Surrogate-model predictions

formula	method	remark	ideal work of separation [J/m²]
PrCd(100)/BaSiO₃(001)	ML-r2SCAN+rVV10	this method failed a lab check: work of separation	0.9
LaCd(100)/HfRu(111)	ML-r2SCAN+rVV10	-	3.8